Machine-learning estimates, not calculations

cubic AlAs, complex of silver substituting for aluminum and iodine replacing an arsenic atom
functional: ML-HSE06
binding energy for all-neutral constituents: 3.95 eV

3C-SiC, Be at a C site next to Ge on the Si site
functional: ML-HSE06
neutral-state association energy: 0.42 eV

monoclinic ZrO2, V_Zr-V_Zr pair
functional: ML-predicted HSE06
binding energy for E_F pinned at mid-gap: -1.11 eV

hexagonal La2O3 (P-3m1), complex of a C atom occupying a La site and interstitial Mn
functional: estimated HSE06
pair binding energy (C_La(-3) + Mn_i(0) → C_La–Mn_i(-3)): 2.72 eV

beta-Ga2O3 (C2/m), Al in place of one Ga atom next to Ta replacing a Ga atom
functional: ML-predicted HSE06
binding energy (positive if they attract) (Fermi level at mid-gap): 0.03 eV

wurtzite BeO (P63mc), one W atom in place of a host Be atom and Cl occupying one O site side by side
functional: ML-HSE06
binding energy for Cl_O(+1) + W_Be(-2) → Cl_O–W_Be(-1): 2.97 eV

sphalerite (ZnS), Lu on Zn's site next to Ti on Zn's site
functional: ML-predicted HSE06
binding energy (positive if they attract) (Lu_Zn(0) + Ti_Zn(0) → Lu_Zn–Ti_Zn(0)): 0.55 eV

bixbyite In2O3, complex of a Re_In substitution and a Fe atom at an interstitial site
functional: ML-predicted HSE06
binding energy for Re_In(+1) + Fe_i(+1) → Re_In–Fe_i(+2): 0.19 eV

wurtzite GaN, nearest-neighbour configuration of the Ti_Ga substitutional defect and P occupying one Ga site
functional: estimated HSE06
neutral complex dissociation energy: 0.56 eV

rutile GeO2, nearest-neighbor pair of a Be atom at an interstitial site and C replacing an O atom
functional: ML-predicted HSE06
energy released by the reaction C_O(+2) + Be_i(+2) → C_O–Be_i(+4): -0.69 eV

bulk 2H-MoS2, Re-on-Mo substitution next to Ni at an interstitial site
functional: ML-estimated HSE06
binding energy (positive if they attract) (Re_Mo(0) + Ni_i(0) → Re_Mo–Ni_i(0)): 0.09 eV

monoclinic HfO2, nearest-neighbor pair of interstitial Ni and interstitial Fe
functional: ML-HSE06
defect-pair binding energy for Fe_i(+3) + Ni_i(+2) → Fe_i–Ni_i(+5): -1.17 eV